These calculated values have been blurred a little, so none is exact

Calculations on interstitial F next to substitutional B on the Ga site in alpha-GaN with approximate HSE06 (remark: B_Ga–F_i can rearrange into a lower defect; F_i can rearrange into a lower defect) yield a binding energy for E_F pinned at the conduction band's bottom of 0.27 eV.
Calculations on an O vacancy beside Si at a Hf site in monoclinic HfO2 with approximate HSE06 yield a transition level above valence band (+2/0) of 4.46 eV.